Learned estimates of DFT results (not first-principles results):

Q: What does ML-r2SCAN give for a neutral vacant Nb site in ordered HfTa0.5Nb2.5 (I4/mmm) (Nb-rich)?
A: The defect formation energy is 2.21 eV.

Task: estimate the ML-r²SCAN+U result for a neutral vacant Mg site in Mg14NiMnO16 (P4/mmm) (Mg-rich).
Answer: defect formation energy 4.64 eV

Q: What does ML-r2SCAN give for a neutral vacant O site in YVO4 (I4_1/amd) (O-rich)?
A: The defect formation energy is 5.78 eV.

Q: What does ML-r2SCAN give for a neutral vacant O site in InGa2LuO6 (C2/c) (O-rich)?
A: The defect formation energy is 4.41 eV.